Estimates, from a fitted model

# ML-estimated bulk modulus [GPa]; ML-estimated formation enthalpy [eV/atom]; ML-estimated volume per atom [Å^3]; ML-estimated thermal conductivity [W/m·K]
Tm₂CuO₄ (Cmce, No. 64): 146 -3.07 12.0 4.90
Ca₀.₅₈Eu₀.₄₂ZrO₃ (Pnma, No. 62): 151 -3.66 13.2 2.44
Sn₃Se₃S₁₀: 21.0 -0.30 25 1.55
La₀.₂Nd₀.₈PSe₄: 36.7 -1.04 27 1.04
Na₂Ga₄SiSnO₁₁: 103 -2.34 12.1 2.86
CaSrAl4O8: 101 -3.46 12.8 2.95
RbBe₂I₅: 12.1 -0.98 37 0.77
Ti₀.₁₂V₀.₈₈: 151 -0.04 14.2 17.1